Estimated by a model fitted to DFT

- CaF2 (Fm-3m), Nb on Ca's site next to Si on Ca's site: ML-predicted DFT-HSE06 binding energy (EF = Ev + Eg/2, energy released on pairing) 0.09 eV
- monoclinic ZrO2 (P2_1/c), defect pair of a vacant oxygen site and potassium replacing zirconium (VO–KZr): ML-predicted DFT-HSE06 binding energy (neutral pair from neutral constituents, energy released on pairing) 6.93 eV
- HfSiO4 (I4_1/amd), defect pair of zinc replacing hafnium and bromine replacing oxygen (ZnHf–BrO): estimated DFT-HSE06 binding energy (neutral pair from neutral constituents, energy released on pairing) 7.15 eV
- monoclinic HfO2 (P21/c), vacancy of Hf next to interstitial Co: ML-estimated DFT-HSE06 binding energy (Va_Hf^0 + Co_i^+2 -> (Va_Hf–Co_i)^+2, energy released on pairing) 2.62 eV
- 4H-SiC, defect pair of interstitial nitrogen and scandium replacing silicon (N_i–Sc_Si): estimated DFT-HSE06 binding energy (Sc_Si^-1 + N_i^-1 -> (Sc_Si–N_i)^-2, energy released on pairing) 0.16 eV
- cubic diamond (C), defect pair of interstitial fluorine and nitrogen at a substitutional site (F_i–N_C): ML-estimated DFT-HSE06 binding energy (N_C^+1 + F_i^-1 -> (N_C–F_i)^0, energy released on pairing) 2.24 eV
- 2H-MoS2 (P63/mmc), Ga on Mo's site next to Ta on Mo's site: ML-predicted DFT-HSE06 binding energy (Ga_Mo^0 + Ta_Mo^-1 + h⁺ -> (Ga_Mo–Ta_Mo)^0, energy released on pairing) 0.21 eV
- cuprite Cu2O, defect pair of interstitial sodium and lithium replacing copper (Na_i–Li_Cu): surrogate DFT-HSE06 binding energy (Li_Cu^0 + Na_i^+1 -> (Li_Cu–Na_i)^+1, energy released on pairing) 0.11 eV
- HfZrO4 (Pc), vacancy of Hf next to a vacancy of Zr, an ordered alloy: ML-estimated DFT-HSE06 binding energy (Va_Hf^-1 + Va_Zr^-1 -> (Va_Hf–Va_Zr)^-2, energy released on pairing) 1.39 eV
- β-Ga2O3 (C2/m), defect pair of interstitial lithium and scandium replacing gallium (Li_i–Sc_Ga): ML-estimated DFT-HSE06 binding energy (n-type limit, EF = Ec, energy released on pairing) 0.06 eV
- GaN, defect pair of a gallium self-interstitial and a gallium self-interstitial (Ga_i–Ga_i): ML-DFT-HSE06 binding energy (Ga_i^+1 + Ga_i^+1 -> (Ga_i–Ga_i)^+2, energy released on pairing) 0.58 eV
- wurtzite AlN (P63mc), Ga on Al's site next to interstitial Li: surrogate DFT-HSE06 binding energy (Ga_Al^0 + Li_i^+1 -> (Ga_Al–Li_i)^+1, energy released on pairing) 0.08 eV
- Ge, defect pair of interstitial nickel and interstitial chlorine (Ni_i–Cl_i): estimated DFT-HSE06 binding energy (Cl_i^0 + Ni_i^0 -> (Cl_i–Ni_i)^0, energy released on pairing) 0.28 eV
- ZnGaInO4 (P2/m), defect pair of tungsten replacing indium and barium replacing gallium (WIn–BaGa), alloy in an ordered configuration: ML-predicted DFT-HSE06 binding energy (Ba_Ga^0 + W_In^+3 -> (Ba_Ga–W_In)^+3, energy released on pairing) 0.22 eV
- θ-Al2O3 (C2/m), defect pair of lithium replacing aluminum and cadmium replacing aluminum (LiAl–CdAl): estimated DFT-HSE06 binding energy (neutral pair from neutral constituents, energy released on pairing) 0.72 eV
- beta-Si3N4, defect pair of interstitial manganese and carbon replacing nitrogen (Mn_i–C_N): surrogate DFT-HSE06 binding energy (C_N^-1 + Mn_i^+1 -> (C_N–Mn_i)^0, energy released on pairing) 1.57 eV
- CuAu-I ordered In0.5Ga0.5As (P-4m2), defect pair of zirconium replacing gallium and beryllium replacing gallium (ZrGa–BeGa), alloy in an ordered configuration: ML-estimated DFT-HSE06 binding energy (neutral pair from neutral constituents, energy released on pairing) 0.93 eV
- wurtzite ZnO (P63mc), Ca on Zn's site next to Mn on Zn's site: surrogate DFT-HSE06 binding energy (Ca_Zn^0 + Mn_Zn^0 -> (Ca_Zn–Mn_Zn)^0, energy released on pairing) 0.08 eV
- tetragonal SnO, defect pair of a vacant tin site and lanthanum replacing tin (VSn–LaSn): ML-DFT-HSE06 binding energy (p-type limit, EF = Ev, energy released on pairing) 1.12 eV
- zinc-blende InP (F-43m), Cd on In's site next to F on P's site: ML-predicted DFT-HSE06 binding energy (n-type limit, EF = Ec, energy released on pairing) 0.46 eV
- cubic In2O3, defect pair of interstitial nitrogen and lithium replacing indium (N_i–Li_In): ML-predicted DFT-HSE06 binding energy (Li_In^0 + N_i^+2 -> (Li_In–N_i)^+2, energy released on pairing) 2.71 eV
- cubic Y2O3 (Ia-3), La on Y's site next to Ti on Y's site: surrogate DFT-HSE06 binding energy (La_Y^0 + Ti_Y^-1 -> (La_Y–Ti_Y)^-1, energy released on pairing) 0.19 eV
- Si, defect pair of interstitial lithium and interstitial chlorine (Li_i–Cl_i): estimated DFT-HSE06 binding energy (Cl_i^0 + Li_i^+1 -> (Cl_i–Li_i)^+1, energy released on pairing) 0.36 eV
- zinc-blende GaAs (F-43m), Zr on Ga's site next to interstitial H: ML-DFT-HSE06 binding energy (neutral pair from neutral constituents, energy released on pairing) 1.74 eV